# Neural-network predictions for real and hypothetical materials (not first-principles results)

a-Si$_{29.1}$Ca$_{9.8}$Zr$_2$O$_{33.1}$N$_{26}$
functional: ML-r²SCAN+rVV10
remark: a learned potential made the glass
per-atom formation energy: -2.25 eV/atom

a-Al-Sr-Hf-La-O (cation ratio Al:Sr:Hf:La = 44:21:20:15)
functional: ML-r²SCAN+rVV10
remark: a learned potential made the glass
per-atom formation energy: -3.45 eV/atom